1. Pnma BaCO3(100) on P63mc BeO(10-10): ML-r2SCAN+rVV10 (remark: this method failed a lab check) W_sep 0.9 J m⁻²
2. Ba3In2O6(001) deposited on LaSeF(10-14), lattice match 2: ML-r2SCAN+rVV10 (remark: this method failed a lab check) W_sep 1.1 J m⁻²
3. CaF2(111) deposited on B6As(10-11): ML-r2SCAN+rVV10 (remark: this method failed a lab check) W_sep 0.7 J m⁻²
4. Ge(110) deposited on MoSi2(110): ML-r2SCAN+rVV10 (remark: this method failed a lab check) W_sep 2.3 J m⁻²
5. P63mc MgTe(10-10) on Pnma TiSi(001): ML-r2SCAN+rVV10 (remark: this method failed a lab check) W_sep 1.0 J m⁻²
6. Pbca HfO2(011) on P-3m1 Ba3MgNb2O9(0001): ML-r2SCAN+rVV10 (remark: this method failed a lab check) W_sep 2.1 J m⁻²
7. InAs(100) deposited on Hg3S2Cl2(100): ML-r2SCAN+rVV10 (remark: this method failed a lab check) W_sep 1.1 J m⁻²
8. AlP(110) deposited on MgAl2O4(100): ML-r2SCAN+rVV10 (remark: this method failed a lab check) W_sep 2.3 J m⁻²